According to ML-DFT-r2SCAN, cubic LaNiSb [No. 216] (calculated at 300 K) has a lattice thermal conductivity κl in the absence of isotopic disorder of 2.09 W m⁻¹ K⁻¹.